ML-r²SCAN+rVV10 gives orthorhombic UTeSe (space group Pnma) a site magnetic moment (max.) of 2.2 μB. ML-r2SCAN gives CsNi3O4 (space group P6/mmm) a site magnetic moment (max.) of 1.2 μB. ML-r²SCAN+D4 predicts that monoclinic Ru2GaGeSe8 (space group C2/m) has a site magnetic moment (max.) of 0.35 μB. ML-r2SCAN predicts that tetragonal Gd2MoTc4C3 (space group I4/mmm) has a site magnetic moment (max.) of 7 μB. ML-r2SCAN predicts that RbFe2Te2 (space group Cmmm) has a site magnetic moment (max.) of 3.2 μB. ML-r2SCAN predicts that Al2Ir2O7 (space group Fd-3m) has a site magnetic moment (max.) of 0.4 μB. ML-r²SCAN+rVV10 gives cubic GdBi3O6 (space group Ia-3) a site magnetic moment (max.) of 7 μB. ML-r²SCAN+U gives orthorhombic NiVO(AsO4) (space group Pnma) a site magnetic moment (max.) of 1.7 μB.